Learned estimates of DFT results for materials that may not exist (not calculations):

Calculations on Be(0001)/MgWO4(010) with ML-r2SCAN+rVV10 (remark: this method failed a lab check) yield a reversible work per unit area to separate the interface into two free surfaces of 0.58 J/m². Calculations on AgCl(100) (Fm-3m) on a TiPtGe(110) (F-43m) substrate, coincidence cell 2 with ML-r2SCAN+rVV10 with HSE06 band edges yield a ΔEv (AgCl relative to TiPtGe) of -1.60 eV. With ML-DFT (r2SCAN), we obtain for GaGdO6Te (Cm) (absolute temperature 300 K) a lattice thermal conductivity without isotope scattering of 8.2 W/mK. Calculations on amorphous Se0.33S0.67 with ML-r2SCAN+D3 (remark: a learned potential made the glass) yield a ΔE_form of 0.05 eV/atom.